# Values estimated by a neural network for known or invented materials (not calculations)

We ran ML-r²SCAN on the (11-20) surface of Be4SeS3 (R3m) (from the bulk band edges) and found that its IP is 6.1 eV.
When the (010) surface of KFe2Se2 (Cmcm) (from the bulk band edges) is calculated with ML-r²SCAN, the IP is 2.2 eV.
When the (1 3 1) surface of AgSr$_{5}$O$_{6}$ (No. 12) (from the bulk band edges) is calculated with ML-HSE, the IP is 4.3 eV.
We ran ML-HSE on the (1 0 0) surface of Be$_{2}$Li$_{2}$O$_{3}$ (No. 15) (from the bulk band edges) and found that its IP is 6.3 eV.
When the (1 1 $\bar{1}$) surface of beryllium pyrophosphate (No. 12) (from the bulk band edges) is calculated with ML-r²SCAN, the IP is 9.2 eV.
When the (10-14) surface of AlFeB2F12 (R-3) (from the bulk band edges) is calculated with ML-HSE, the IP is 12.1 eV.
When the (0 1 $\bar{1}$) surface of KC$_{6}$O$_{3}$MoH$_{2}$Cl$_{2}$ (No. 2) (from the bulk band edges) is calculated with ML-r²SCAN+rVV10, the IP is 5.5 eV.
When the (1 3 1) surface of magnesium selenate (No. 63) (from the bulk band edges) is calculated with ML-HSE, the IP is 9.7 eV.
When the (010) surface of C12H8Br2FeN4 (Pnnm) (from the bulk band edges) is calculated with ML-HSE, the IP is 6.1 eV.
When the (001) surface of C13H20O7 (P21) (from the bulk band edges) is calculated with ML-r²SCAN+rVV10, the IP is 5.8 eV.
We ran ML-HSE on the (10-12) surface of HfTaMoO6 (P-31c) (from the bulk band edges) and found that its IP is 6.5 eV.
We ran ML-r²SCAN on the (0 0 1) surface of calcium carbonate (No. 2) (from the bulk band edges) and found that its IP is 6.7 eV.
When the (1 1 1) surface of MgCa$_{5}$O$_{6}$ (No. 12) (from the bulk band edges) is calculated with ML-r²SCAN, the IP is 4.4 eV.
When the (011) surface of CaZr2O5 (Cmcm) (from the bulk band edges) is calculated with ML-r²SCAN, the IP is 6.4 eV.
When the (210) surface of BaBe3Te4 (P-43m) (from the bulk band edges) is calculated with ML-HSE, the IP is 5.0 eV.
When the (0 1 2) surface of YNaSi$_{2}$O$_{6}$ (No. 14) (from the bulk band edges) is calculated with ML-HSE, the IP is 8.2 eV.
We ran ML-HSE on the (1 0 0) surface of mercury gallium telluride (No. 82) (from the bulk band edges) and found that its IP is 5.8 eV.
When the (1 0 3) surface of AuZn$_{2}$SbO$_{6}$ (No. 24) (from the bulk band edges) is calculated with ML-r²SCAN+U, the IP is 7.2 eV.
When the (0 1 0) surface of silver thioarsenate (No. 31) (from the bulk band edges) is calculated with ML-HSE, the IP is 6.2 eV.
We ran ML-HSE on the (1 1 0) surface of Cs$_{3}$BP$_{2}$ (No. 15) (from the bulk band edges) and found that its IP is 3.0 eV.
We ran ML-r²SCAN+rVV10 on the (1 1 1) surface of Ti$_{11}$PbK$_{12}$S$_{30}$ (No. 1) (from the bulk band edges) and found that its IP is 5.1 eV.
We ran ML-HSE on the (1 0 1) surface of Ta$_{4}$C$_{2}$S$_{7}$O$_{7}$ (No. 14) (from the bulk band edges) and found that its IP is 6.8 eV.
When the (21$\bar{3}$1) surface of KCSO$_{3}$F$_{3}$ (No. 148) (from the bulk band edges) is calculated with ML-HSE, the IP is 8.9 eV.
We ran ML-HSE on the (110) surface of C6H5N3O (P21/c) (from the bulk band edges) and found that its IP is 6.5 eV.
When the (2 0 1) surface of Ra$_{5}$As$_{2}$OSe (No. 123) (from the bulk band edges) is calculated with ML-r²SCAN+rVV10, the IP is 2.5 eV.
When the (20-1) surface of SrP2O6 (C2/c) (from the bulk band edges) is calculated with ML-HSE, the IP is 9.9 eV.
When the (1 0 $\bar{1}$) surface of HfPNF$_{4}$ (No. 2) (from the bulk band edges) is calculated with ML-HSE, the IP is 7.2 eV.
When the (1 0 0) surface of K$_{2}$Co(CO$_{3}$)$_{2}$·4H$_{2}$O (No. 14) (from the bulk band edges) is calculated with ML-HSE, the IP is 5.7 eV.
We ran ML-r²SCAN on the (1 0 0) surface of green phase Y211 (from the bulk band edges) and found that its IP is 4.2 eV.
When the (100) surface of Sr2HgGe2O7 (P-421m) (from the bulk band edges) is calculated with ML-HSE, the IP is 7.6 eV.
We ran ML-r²SCAN on the (1 0 0) surface of sodium dimolybdate (No. 64) (from the bulk band edges) and found that its IP is 7.1 eV.